Approximate values from a learned model for known or invented materials (not simulated directly).

At the ML-r2SCAN level, a neutral O vacancy in Ra2V2O7 (space group C2/m) (O-rich conditions) shows a formation energy E_f of 5.17 eV.